Ca2Tc2Ni2Mo (P3) by ML-r2SCAN -> unscreened Drude plasma frequency ħω_p 3.26 eV
Ta3Ga5FeIr5W2 (Pm) by ML-r2SCAN -> unscreened Drude plasma frequency ħω_p 2.41 eV
NiRh3Se8 (C2/m) by ML-r2SCAN+rVV10 -> unscreened Drude plasma frequency ħω_p 3.92 eV
trigonal In2ZnY3 (P-3m1) by ML-r2SCAN -> unscreened Drude plasma frequency ħω_p 2.97 eV
trigonal Ga2Ni2P (P-3m1) by ML-r2SCAN -> unscreened Drude plasma frequency ħω_p 5.34 eV
orthorhombic CuFeLa2 (Pmm2) by ML-r2SCAN -> unscreened Drude plasma frequency ħω_p 2.75 eV
RuIr5Zn6 (Immm) by ML-r2SCAN -> unscreened Drude plasma frequency ħω_p 6.50 eV
Ni15Sn4Bi (P4/mmm) by ML-r2SCAN -> unscreened Drude plasma frequency ħω_p 2.16 eV